{"compound": "ZnCdTe2", "space_group": "Pmn2_1, orthorhombic", "system": "point defect Mg_{Zn}", "method": "ML-r2SCAN+rVV10 with HSE06 band edges", "remark": "further charges may be stable", "(0/-1) charge transition level above the VBM [eV]": 2.1}
{"compound": "Ga7BN8", "space_group": "Cm", "system": "Be on B's site", "method": "ML-r2SCAN with HSE06 band edges", "remark": "further charges may be stable", "(0/-1) charge transition level above the VBM [eV]": 0.4}
{"compound": "CuAl3P2Se2", "space_group": "P-4m2", "system": "C on P's site", "method": "ML-r2SCAN with HSE06 band edges", "remark": "further charges may be stable", "(0/-1) charge transition level above the VBM [eV]": 0.1}
{"compound": "CuGaTeS", "space_group": "Cc, monoclinic", "system": "point defect Al_{Ga}", "method": "ML-r2SCAN with HSE06 band edges", "remark": "further charges may be stable", "(0/-1) charge transition level above the VBM [eV]": 1.7}
{"compound": "K2Ca6Si4O15", "space_group": "P2/c, monoclinic", "system": "point defect Li_{Ca}", "method": "ML-HSE", "remark": "further charges may be stable", "(0/-1) charge transition level above the VBM [eV]": 0.7}
{"compound": "Sn3P4", "space_group": "P6_3/m, hexagonal", "system": "point defect V_{P}", "method": "ML-DD-RSH-CAM", "remark": "further charges may be stable", "(0/-1) charge transition level above the VBM [eV]": 0.8}
{"compound": "Ba2BiInSe5", "space_group": "Cmc2_1, orthorhombic", "system": "point defect Mg_{In}", "method": "ML-r2SCAN+rVV10 with HSE06 band edges", "remark": "further charges may be stable", "(0/-1) charge transition level above the VBM [eV]": 0.1}
{"compound": "SiS2", "space_group": "Ibam, orthorhombic", "system": "vanadium at the Si position", "method": "ML-r2SCAN+rVV10 with HSE06 band edges", "remark": "further charges may be stable", "(0/-1) charge transition level above the VBM [eV]": 2.2}
{"compound": "BiMnSbSeS3", "space_group": "Cmc2_1, orthorhombic", "system": "point defect N_{S}", "method": "ML-HSE", "remark": "further charges may be stable", "(0/-1) charge transition level above the VBM [eV]": 0.1}
{"compound": "Th2Se5", "space_group": "Pbcn", "system": "N on Se's site", "method": "ML-r2SCAN with HSE06 band edges", "remark": "further charges may be stable", "(0/-1) charge transition level above the VBM [eV]": 0.0}
{"compound": "YScO2Se", "space_group": "P2_1/m, monoclinic", "system": "point defect Mg_{Sc}", "method": "ML-r2SCAN with HSE06 band edges", "remark": "further charges may be stable", "(0/-1) charge transition level above the VBM [eV]": 0.3}
{"compound": "Ca6Sc2O9", "space_group": "P-31m, trigonal", "system": "vanadium at the Sc position", "method": "ML-r2SCAN with HSE06 band edges", "remark": "further charges may be stable", "(0/-1) charge transition level above the VBM [eV]": 4.4}
{"compound": "Ca3Si8P14", "space_group": "P21/c", "system": "C on P's site", "method": "ML-r2SCAN with HSE06 band edges", "remark": "further charges may be stable", "(0/-1) charge transition level above the VBM [eV]": 0.1}
{"compound": "Sr2CaWO6", "space_group": "P2_1/c, monoclinic", "system": "point defect Li_{Sr}", "method": "ML-r2SCAN with HSE06 band edges", "remark": "further charges may be stable", "(0/-1) charge transition level above the VBM [eV]": 1.3}
{"compound": "YZnAsO", "space_group": "P4/nmm, tetragonal", "system": "point defect Ni_{As}", "method": "ML-DD-RSH-CAM", "remark": "further charges may be stable", "(0/-1) charge transition level above the VBM [eV]": 0.6}
{"compound": "LiAlCr4S8", "space_group": "F-43m, cubic", "system": "point defect V_{Li}", "method": "ML-HSE", "remark": "further charges may be stable", "(0/-1) charge transition level above the VBM [eV]": 0.3}
{"compound": "BiI3", "space_group": "R-3", "system": "Te on I's site", "method": "ML-r2SCAN+rVV10 with HSE06 band edges", "remark": "further charges may be stable", "(0/-1) charge transition level above the VBM [eV]": 1.0}
{"compound": "Ba2Cu2Se2S", "space_group": "C2/m, monoclinic", "system": "point defect Cu_{Ba}", "method": "ML-r2SCAN with HSE06 band edges", "remark": "further charges may be stable", "(0/-1) charge transition level above the VBM [eV]": 0.1}
{"compound": "foordite (SnNb2O6)", "system": "point defect F_{O}", "method": "ML-HSE", "remark": "further charges may be stable", "(0/-1) charge transition level above the VBM [eV]": 2.3}
{"compound": "InGdO2S", "space_group": "P2_1/m, monoclinic", "system": "point defect Mn_{Gd}", "method": "ML-HSE", "remark": "further charges may be stable", "(0/-1) charge transition level above the VBM [eV]": 1.0}
{"compound": "K2Na2ThO4", "space_group": "C2/m, monoclinic", "system": "point defect N_{O}", "method": "ML-HSE", "remark": "further charges may be stable", "(0/-1) charge transition level above the VBM [eV]": 2.5}
{"compound": "Mg2SSe", "space_group": "R3m, rhombohedral", "system": "point defect Li_{Mg}", "method": "ML-HSE", "remark": "further charges may be stable", "(0/-1) charge transition level above the VBM [eV]": 0.8}
{"compound": "Ge3O4", "space_group": "P4_2/mbc, tetragonal", "system": "point defect S_{O}", "method": "ML-HSE", "remark": "further charges may be stable", "(0/-1) charge transition level above the VBM [eV]": 2.7}
{"compound": "Cs3RbBa4I4O4", "space_group": "I4mm, tetragonal", "system": "point defect V_{I}", "method": "ML-r2SCAN+rVV10 with HSE06 band edges", "remark": "further charges may be stable", "(0/-1) charge transition level above the VBM [eV]": 3.4}
{"compound": "Ba4Na3Al3Ni2S12", "space_group": "P21/c", "system": "Ni vacancy", "method": "ML-HSE", "remark": "further charges may be stable", "(0/-1) charge transition level above the VBM [eV]": 1.1}
{"compound": "Na2HfSi2O7", "space_group": "P-1, triclinic", "system": "point defect Cu_{Hf}", "method": "ML-HSE", "remark": "further charges may be stable", "(0/-1) charge transition level above the VBM [eV]": 1.4}
{"compound": "ZrOSe", "space_group": "P2_13, cubic", "system": "point defect Sc_{Zr}", "method": "ML-r2SCAN with HSE06 band edges", "remark": "further charges may be stable", "(0/-1) charge transition level above the VBM [eV]": 0.1}
{"compound": "Rb5FeMo4O16", "space_group": "C2/c", "system": "Fe vacancy", "method": "ML-r2SCAN with HSE06 band edges", "remark": "further charges may be stable", "(0/-1) charge transition level above the VBM [eV]": 2.1}
{"compound": "Y2O3", "space_group": "Pnma, orthorhombic", "system": "point defect Zn_{Y}", "method": "ML-r2SCAN with HSE06 band edges", "remark": "further charges may be stable", "(0/-1) charge transition level above the VBM [eV]": 1.0}
{"compound": "Al11O15N", "space_group": "P1", "system": "interstitial N", "method": "ML-r2SCAN with HSE06 band edges", "remark": "further charges may be stable", "(0/-1) charge transition level above the VBM [eV]": 3.5}
{"compound": "Sc2WO6", "space_group": "P4_2/mnm, tetragonal", "system": "point defect N_{O}", "method": "ML-HSE", "remark": "further charges may be stable", "(0/-1) charge transition level above the VBM [eV]": 1.3}
{"compound": "MgCN2", "space_group": "R-3m, rhombohedral", "system": "point defect Si_{N}", "method": "ML-r2SCAN with HSE06 band edges", "remark": "further charges may be stable", "(0/-1) charge transition level above the VBM [eV]": 3.1}